Output of a DFT surrogate

ML-r²SCAN+rVV10 run on H₄₀N₁₄P₂₂S₄ [P1̄] finished: predicted band gap = 3.54 eV
ML-r²SCAN+U run on CrCs₂O₄ [P3̄m1], pair of Cr_Cs and Cs_Cr antisite defects, charge: 0 finished: energy to exchange two nearby atoms = 6.27 eV
ML-r²SCAN with hybrid band edges run on a-Al₀.₅Ta₀.₅O₁.₂₂N₀.₅₂/4H-SiC heterojunction (remark: a learned potential made the glass; this method failed a lab check) finished: electron barrier = -0.05 eV
ML-r²SCAN run on B₂Fe₈LuSc [P6/mmm] finished: bulk modulus = 152 GPa